{"formula": "amorphous Ga72Ta15Pb9Zr4 oxide", "xc": "ML-r2SCAN+rVV10", "remark": "a learned potential made the glass", "Young's modulus [GPa]": 91}
{"formula": "glassy Ag0.05Te0.08Se0.87", "xc": "ML-r2SCAN+rVV10", "remark": "a learned potential made the glass", "Young's modulus [GPa]": 15.2}
{"formula": "glassy Al0.56La0.44O1.5", "xc": "ML-r2SCAN+rVV10", "remark": "a learned potential made the glass", "Young's modulus [GPa]": 97}
{"formula": "amorphous Si51N49 oxynitride with 55% N", "xc": "ML-r2SCAN+rVV10", "remark": "a learned potential made the glass", "Young's modulus [GPa]": 159}
{"formula": "amorphous Ge15Te34Se51", "xc": "ML-r2SCAN+rVV10", "remark": "a learned potential made the glass", "Young's modulus [GPa]": 15.9}
{"formula": "glassy Si0.26C0.51O0.09H0.14 (1.880 g/cc)", "xc": "ML-r2SCAN+rVV10", "remark": "a learned potential made the glass", "Young's modulus [GPa]": 99}
{"formula": "glassy Hf0.63Ti0.21La0.16O1.92", "xc": "ML-r2SCAN+rVV10", "remark": "a learned potential made the glass", "Young's modulus [GPa]": 128}
{"formula": "amorphous Al46La24Y19B11 oxynitride with 20% N", "xc": "ML-r2SCAN+rVV10", "remark": "a learned potential made the glass", "Young's modulus [GPa]": 102}
{"formula": "glassy In0.54Al0.32Ge0.14O1.57", "xc": "ML-r2SCAN+rVV10", "remark": "a learned potential made the glass", "Young's modulus [GPa]": 112}
{"formula": "non-crystalline Ni0.66Mo0.17Sc0.17", "xc": "ML-r²SCAN", "remark": "a learned potential made the glass; the modulus is about 15% above a fully relaxed glass's", "Young's modulus [GPa]": 118}
{"formula": "amorphous Sb31S69", "xc": "ML-r2SCAN+rVV10", "remark": "a learned potential made the glass", "Young's modulus [GPa]": 18.9}
{"formula": "amorphous Zr36Ni24P28B12", "xc": "ML-r²SCAN", "remark": "a learned potential made the glass; the modulus is about 15% above a fully relaxed glass's", "Young's modulus [GPa]": 146}